{"compound": "MoTe₂(0001) (P6₃/mmc)/GaAs(110) (F4̄3m) stack", "method": "ML-r²SCAN+rVV10 with HSE06 band edges", "valence offset (film less substrate) [eV]": 0.02}
{"compound": "HfO₂(100) (P4₂/nmc)/OsAl₂(101) (I4/mmm) stack, fit 3", "method": "ML-r²SCAN+rVV10 with HSE06 band edges", "valence offset (film less substrate) [eV]": -4.51}
{"compound": "P63mc CdBr2(0001) [4H polytype] on I4/mmm Ba2ZnN2(001)", "method": "ML-r²SCAN+rVV10 with HSE06 band edges", "valence offset (film less substrate) [eV]": -3.38}
{"compound": "P4/nbm BaAl2Te4(100) on Fm-3m CaS(100)", "method": "ML-r²SCAN+rVV10 with HSE06 band edges", "valence offset (film less substrate) [eV]": -0.01}
{"compound": "Si₃Ge(112) (P4̄m2) [diamond structure (110)]/MgSiAs₂(100) (I4̄2d) stack", "method": "ML-r²SCAN+rVV10 with HSE06 band edges", "valence offset (film less substrate) [eV]": 0.51}
{"compound": "As₂O₅(100) (P2₁2₁2₁)/MgO(100) (Fm3̄m) stack", "method": "ML-r²SCAN+rVV10 with HSE06 band edges", "valence offset (film less substrate) [eV]": -1.62}
{"compound": "InGaAs₂(100) (P4̄m2) [zincblende (110)]/TlInSe₂(110) (I4/mcm) stack", "method": "ML-r²SCAN+rVV10 with HSE06 band edges", "valence offset (film less substrate) [eV]": 0.25}
{"compound": "InNbO₄(110) (P2/c)/CdS(110) (F4̄3m) stack", "method": "ML-r²SCAN+rVV10 with HSE06 band edges", "valence offset (film less substrate) [eV]": -1.60}
{"compound": "SrBi₂Ta₂O₉(100) (Cmc2₁)/TaBO₄(110) (I4₁/amd) stack", "method": "ML-r²SCAN+rVV10 with HSE06 band edges", "valence offset (film less substrate) [eV]": 0.35}
{"compound": "Cmcm BaCu4S3(011) on Fm-3m KF(100)", "method": "ML-r²SCAN+rVV10 with HSE06 band edges", "valence offset (film less substrate) [eV]": 4.67}
{"compound": "Al₄CO₄(110) (Cmc2₁)/Sc₂O₃(100) (Ia3̄) stack", "method": "ML-r²SCAN+rVV10 with HSE06 band edges", "valence offset (film less substrate) [eV]": 0.79}
{"compound": "Sr₂GeSe₄(100) (Ama2)/AlInN₂(100) (Pmc2₁) [wurtzite (11-20)] stack", "method": "ML-r²SCAN+rVV10 with HSE06 band edges", "valence offset (film less substrate) [eV]": -0.39}